P4/nmm ThOTe(001) on R-3m Sb2Te3(0001), fit 2
functional: ML-r2SCAN+rVV10 with HSE06 band edges
valence band offset of ThOTe with respect to Sb2Te3: -0.60 eV

I41/amd BaCu2O2(001) on Fm-3m Li2Pt(111)
functional: ML-r2SCAN+rVV10 with HSE06 band edges
valence band offset of BaCu2O2 with respect to Li2Pt: -0.97 eV

K2PdCl6(100) on MgBe2N2(0001)
functional: ML-r2SCAN+rVV10 with HSE06 band edges
valence band offset of K2PdCl6 with respect to MgBe2N2: -1.35 eV

AlSb(110) on ScNbO4(010)
functional: ML-r2SCAN+rVV10 with HSE06 band edges
valence band offset of AlSb with respect to ScNbO4: 4.02 eV

Pna21 ZnCl2(010) on P-4m2 InGaP2(100) [zincblende (110)]
functional: ML-r2SCAN+rVV10 with HSE06 band edges
valence band offset of ZnCl2 with respect to InGaP2: -2.77 eV

NaI(110) on BaMg2Bi2(0001)
functional: ML-r2SCAN+rVV10 with HSE06 band edges
valence band offset of NaI with respect to BaMg2Bi2: -3.03 eV

BaAgSb(10-10) on cubic GaN(110)
functional: ML-r2SCAN+rVV10 with HSE06 band edges
valence band offset of BaAgSb with respect to GaN: 2.52 eV

Rb2Se(111) on CaI2(0001)
functional: ML-r2SCAN+rVV10 with HSE06 band edges
valence band offset of Rb2Se with respect to CaI2: 3.12 eV

R3c BiAlO3(11-20) on Fm-3m BaF2(110), fit 3
functional: ML-r2SCAN+rVV10 with HSE06 band edges
valence band offset of BiAlO3 with respect to BaF2: 2.75 eV

LaOS(110) on ScNbO4(010)
functional: ML-r2SCAN+rVV10 with HSE06 band edges
valence band offset of LaOS with respect to ScNbO4: 3.57 eV

ZnSb2O6(100) on ZnGa2O4(100)
functional: ML-r2SCAN+rVV10 with HSE06 band edges
valence band offset of ZnSb2O6 with respect to ZnGa2O4: 0.01 eV

hexagonal CuI(10-10) on Bi2Te2S(0001)
functional: ML-r2SCAN+rVV10 with HSE06 band edges
valence band offset of CuI with respect to Bi2Te2S: 0.32 eV

Gd2Ti2O7(110) on PbSe(110)
functional: ML-r2SCAN+rVV10 with HSE06 band edges
remark: 4f levels left out
valence band offset of Gd2Ti2O7 with respect to PbSe: -3.16 eV

PtO2(100) on SrMg2N2(0001)
functional: ML-r2SCAN+rVV10 with HSE06 band edges
valence band offset of PtO2 with respect to SrMg2N2: -0.22 eV

I4/mmm Sr2ZnN2(001) on P63mc ZnO(0001)A
functional: ML-r2SCAN+rVV10 with HSE06 band edges
valence band offset of Sr2ZnN2 with respect to ZnO: 1.69 eV

Fd-3m Si(111) on Pca21 Bi2MoO6(110)
functional: ML-r2SCAN+rVV10 with HSE06 band edges
valence band offset of Si with respect to Bi2MoO6: 2.24 eV

Sr2NI(10-11) on TiO2(101) (P42/mnm)
functional: ML-r2SCAN+rVV10 with HSE06 band edges
valence band offset of Sr2NI with respect to TiO2: 2.41 eV

MnSe(100) on Bi2Te2S(0001)
functional: ML-r2SCAN+rVV10 with HSE06 band edges
valence band offset of MnSe with respect to Bi2Te2S: 0.60 eV

BeSe(110) on Ba3Nb2O8(01-12), fit 3
functional: ML-r2SCAN+rVV10 with HSE06 band edges
valence band offset of BeSe with respect to Ba3Nb2O8: 2.54 eV

WS2(0001) on AlF3(10-14)
functional: ML-r2SCAN+rVV10 with HSE06 band edges
valence band offset of WS2 with respect to AlF3: 7.04 eV

SiB3(010) on GaBO3(10-11)
functional: ML-r2SCAN+rVV10 with HSE06 band edges
valence band offset of SiB3 with respect to GaBO3: 3.29 eV

P21/c GeS2(001) on P63/mmc LiNbO2(0001)
functional: ML-r2SCAN+rVV10 with HSE06 band edges
valence band offset of GeS2 with respect to LiNbO2: -2.77 eV

Fm-3m SrSe(100) on R-3m Ba2PCl(0001)
functional: ML-r2SCAN+rVV10 with HSE06 band edges
valence band offset of SrSe with respect to Ba2PCl: -1.10 eV

GaAs(100) on hexagonal BN(0001)
functional: ML-r2SCAN+rVV10 with HSE06 band edges
valence band offset of GaAs with respect to BN: 2.50 eV

AlSb(110) on La2Si2O7(011)
functional: ML-r2SCAN+rVV10 with HSE06 band edges
valence band offset of AlSb with respect to La2Si2O7: 2.93 eV

P-3m1 Cs2PtC2(10-10) on Fd-3m Si(111), fit 2
functional: ML-r2SCAN+rVV10 with HSE06 band edges
valence band offset of Cs2PtC2 with respect to Si: 0.42 eV

NaF(100) on Cu2O(110)
functional: ML-r2SCAN+rVV10 with HSE06 band edges
valence band offset of NaF with respect to Cu2O: -4.69 eV

BaO(100) on Ge2Sb2Te5(0001)
functional: ML-r2SCAN+rVV10 with HSE06 band edges
valence band offset of BaO with respect to Ge2Sb2Te5: -0.43 eV

LiF(100) on AgGaSe2(101)
functional: ML-r2SCAN+rVV10 with HSE06 band edges
valence band offset of LiF with respect to AgGaSe2: -4.48 eV

rhombohedral InSe(0001) on AlSb(111)A, fit 2
functional: ML-r2SCAN+rVV10 with HSE06 band edges
valence band offset of InSe with respect to AlSb: -0.90 eV

NaF(100) on TaBO4(110)
functional: ML-r2SCAN+rVV10 with HSE06 band edges
valence band offset of NaF with respect to TaBO4: -1.39 eV

P-4m2 InGaAs2(100) [zincblende (110)] on F-43m InAs(100)
functional: ML-r2SCAN+rVV10 with HSE06 band edges
valence band offset of InGaAs2 with respect to InAs: 0.07 eV